Neural-network predictions for real and hypothetical materials (not simulated directly).

AlGaN2 (010) [Pmc21] [wurtzite (10-10)] covered by TiSb2 (101) [I4/mcm] | ML-r2SCAN+rVV10 with HSE06 band edges (remark: this method failed a lab check) | n-type barrier height 1.7 eV
SiC (110) [F-43m] covered by NiSi2 (110) [Fm-3m] | ML-r2SCAN+rVV10 with HSE06 band edges (remark: this method failed a lab check) | n-type barrier height 0.4 eV
MgMoN2 (10-14) [P63/mmc] covered by TaNi3 (001) [Pmmn], fit 2 | ML-r2SCAN+rVV10 with HSE06 band edges (remark: this method failed a lab check) | n-type barrier height 1.2 eV
P21/m MoTe2(001) on F-43m ZnSe(110), fit 2 | ML-r2SCAN+rVV10 with HSE06 band edges (remark: this method failed a lab check) | n-type barrier height 1.0 eV
GeSb2Te4 (0001) [R-3m] covered by Ca (111) [Fm-3m] | ML-r2SCAN+rVV10 with HSE06 band edges (remark: this method failed a lab check) | n-type barrier height -0.2 eV
Pm-3m LuPd(100) on P-4m2 GaInP2(100) [zincblende (110)], fit 2 | ML-r2SCAN+rVV10 with HSE06 band edges (remark: this method failed a lab check) | n-type barrier height 0.8 eV
Rh2O3 (001) [Pbcn] covered by Zr (0001) [P63/mmc] | ML-r2SCAN+rVV10 with HSE06 band edges (remark: this method failed a lab check) | n-type barrier height 0.9 eV
I4/mmm NbPd3(112) on Im-3 IrP3(100) | ML-r2SCAN+rVV10 with HSE06 band edges (remark: this method failed a lab check) | n-type barrier height 1.1 eV
BaAl4O7 (110) [C2/c] covered by Pt (100) [Fm-3m] | ML-r2SCAN+rVV10 with HSE06 band edges (remark: this method failed a lab check) | n-type barrier height 2.8 eV
P6/mmm YSi2(10-10) on P3221 SiO2(01-11) | ML-r2SCAN+rVV10 with HSE06 band edges (remark: this method failed a lab check) | n-type barrier height 3.4 eV
Cmcm CrB(010) on F-43m InAs(100), fit 2 | ML-r2SCAN+rVV10 with HSE06 band edges (remark: this method failed a lab check) | n-type barrier height -0.2 eV
Fm-3m TiN(100) on F-43m TiNiSn(110) | ML-r2SCAN+rVV10 with HSE06 band edges (remark: this method failed a lab check) | n-type barrier height 0.2 eV
CuAlTe2 (110) [I-42d] covered by TaN (100) [Fm-3m], fit 2 | ML-r2SCAN+rVV10 with HSE06 band edges (remark: this method failed a lab check) | n-type barrier height 1.4 eV
Im-3m Ta(111) on C2/m In2Ge2O7(010) | ML-r2SCAN+rVV10 with HSE06 band edges (remark: this method failed a lab check) | n-type barrier height 0.0 eV
Cu2ZnSnS4 (100) [I-4] covered by ScS (100) [Fm-3m] | ML-r2SCAN+rVV10 with HSE06 band edges (remark: this method failed a lab check) | n-type barrier height 0.5 eV
Ga2AsP (100) [P-4m2] [zincblende (110)] covered by Cu2SnTe3 (010) [Imm2] | ML-r2SCAN+rVV10 with HSE06 band edges (remark: this method failed a lab check) | n-type barrier height 1.2 eV
SrTiO3 (110) [Pm-3m] covered by LaB6 (111) [Pm-3m] | ML-r2SCAN+rVV10 with HSE06 band edges (remark: this method failed a lab check) | n-type barrier height 0.1 eV
MoSe2 (0001) [P63/mmc] covered by HfRu (110) [Pm-3m] | ML-r2SCAN+rVV10 with HSE06 band edges (remark: this method failed a lab check) | n-type barrier height 0.5 eV
CaPdF6 (11-20) [R-3] covered by VN (100) [Fm-3m], fit 2 | ML-r2SCAN+rVV10 with HSE06 band edges (remark: this method failed a lab check) | n-type barrier height 0.8 eV
Pm-3m TiRu(111) on P42/mnm GeO2(100) | ML-r2SCAN+rVV10 with HSE06 band edges (remark: this method failed a lab check) | n-type barrier height -0.1 eV
SiO2 (10-10) [P3221] covered by MoTe2 (001) [P21/m] | ML-r2SCAN+rVV10 with HSE06 band edges (remark: this method failed a lab check) | n-type barrier height 3.2 eV
Ge (111) [Fd-3m] covered by NiAl (110) [Pm-3m], fit 3 | ML-r2SCAN+rVV10 with HSE06 band edges (remark: this method failed a lab check) | n-type barrier height 0.6 eV
GaN (110) [F-43m] covered by Nb2Se3 (10-1) [P21/m] | ML-r2SCAN+rVV10 with HSE06 band edges (remark: this method failed a lab check) | n-type barrier height 1.3 eV
Pm-3m TbHg(100) on Cmcm DyCl3(001) | ML-r2SCAN+rVV10 with HSE06 band edges (remark: this method failed a lab check; 4f levels left out) | n-type barrier height 0.3 eV
Sr2PdO3 (001) [Immm] covered by Hf3AlN (001) [Cmcm] | ML-r2SCAN+rVV10 with HSE06 band edges (remark: this method failed a lab check) | n-type barrier height 0.4 eV
CaMg2Bi2 (10-11) [P-3m1] covered by MoSi2 (001) [I4/mmm] | ML-r2SCAN+rVV10 with HSE06 band edges (remark: this method failed a lab check) | n-type barrier height 0.7 eV
P4/mmm PdHg(110) on I-42d SiO2(101) | ML-r2SCAN+rVV10 with HSE06 band edges (remark: this method failed a lab check) | n-type barrier height 3.7 eV
Li2O (111) [Fm-3m] covered by PdCoO2 (0001) [R-3m] | ML-r2SCAN+rVV10 with HSE06 band edges (remark: this method failed a lab check) | n-type barrier height 3.1 eV
CaO (100) [Fm-3m] covered by W2B (001) [I4/mcm] | ML-r2SCAN+rVV10 with HSE06 band edges (remark: this method failed a lab check) | n-type barrier height 1.4 eV
RbNdS2 (10-14) [R-3m] covered by Ni3S2 (01-12) [R32] | ML-r2SCAN+rVV10 with HSE06 band edges (remark: this method failed a lab check; 4f levels left out) | n-type barrier height 1.2 eV
YOF (10-10) [P63/mmc] covered by TiAl (110) [P4/mmm] | ML-r2SCAN+rVV10 with HSE06 band edges (remark: this method failed a lab check) | n-type barrier height 1.9 eV
KBr (100) [Fm-3m] covered by CoSi2 (111) [Fm-3m] | ML-r2SCAN+rVV10 with HSE06 band edges (remark: this method failed a lab check) | n-type barrier height 3.4 eV